Learned estimates of DFT results for known or invented materials (not first-principles results)

[ML-r²SCAN] InLiSi (space group F-43m, No. 216): bulk over shear modulus = 1.260
[ML-r²SCAN] Ga2Sr3P4 (space group Pnnm, No. 58): bulk over shear modulus = 1.52
[ML-r²SCAN] CuRhNiZr (space group Pmmm, No. 47): bulk over shear modulus = 2.33
[ML-r²SCAN] HgCa2IrO5 (space group Immm): bulk over shear modulus = 2.60
[ML-r²SCAN] Nb8Al (space group Fmmm): bulk over shear modulus = 3.62
[ML-r²SCAN] ScRuPLa (space group P4/nmm, No. 129): bulk over shear modulus = 2.21
[ML-r²SCAN] ZnCaRaO3 (space group C2/m, No. 12): bulk over shear modulus = 2.27
[ML-r²SCAN] Y3Mg3N (space group Fd-3m): bulk over shear modulus = 1.48
[ML-r2SCAN+rVV10] ScGeSe (space group R-3m, No. 166): bulk over shear modulus = 1.76
[ML-r²SCAN] Al11Ta4Ti9 (space group P6_3/m, No. 176): bulk over shear modulus = 1.66
[ML-r²SCAN] V4Te (space group Fdd2): bulk over shear modulus = 2.36
[ML-r²SCAN] Zn2Ca2F7 (space group P-1, No. 2): bulk over shear modulus = 2.52
[ML-r2SCAN+U] MoGdF6 (space group R-3, No. 148): bulk over shear modulus = 1.032
[ML-r²SCAN] Co6Ge2P (space group P-62m, No. 189): bulk over shear modulus = 2.44
[ML-r²SCAN] Ru3MnMo4 (space group I4/mcm, No. 140): bulk over shear modulus = 2.59
[ML-r²SCAN] Mn4CaP2 (space group Cmmm, No. 65): bulk over shear modulus = 1.55
[ML-r²SCAN] NiTh2B10 (space group Pbam, No. 55): bulk over shear modulus = 1.31
[ML-r2SCAN+rVV10] NbH10C4OS2N3 (space group P1, No. 1): bulk over shear modulus = 1.96
[ML-r²SCAN] Ti5Ru4Zn (space group P4/mmm): bulk over shear modulus = 1.90
[ML-r2SCAN+U] UKO4 (space group Pbcn, No. 60): bulk over shear modulus = 2.14
[ML-r²SCAN] PdDyGe (space group P-62m, No. 189): bulk over shear modulus = 2.14
[ML-r²SCAN] InCo2Mg3 (space group P4/mmm, No. 123): bulk over shear modulus = 1.54
[ML-r2SCAN+rVV10] Sr6As3PS2 (space group Pmn2_1, No. 31): bulk over shear modulus = 1.56
[ML-r2SCAN+U] WScCa2O6 (space group P2_1/c, No. 14): bulk over shear modulus = 2.02